an ML model of a dielectric-dependent hybrid + spin-orbit coupling gives Ba0.5Sr0.5TiO3/Sr0.5Ca0.5Sn0.25Ti0.75O3 on AgTaO3(001) (remark: this method failed a lab check) a band offset CBM(Sr$_{0.5}$Ca$_{0.5}$Sn$_{0.25}$Ti$_{0.75}$O$_{3}$) − CBM(Ba$_{0.5}$Sr$_{0.5}$TiO$_{3}$) of 0.23 eV.